According to ML-DFT-r2SCAN, ScIr₄B₄ (P4₂/nmc, no. 137) has a formation energy from the elements of -0.52 eV atom⁻¹.